## AlPaO₄ (I4₁/amd)
ML-r2SCAN meta-GGA results
remark: without LO-TO splitting
highest Γ-point phonon frequency: 782 cm-1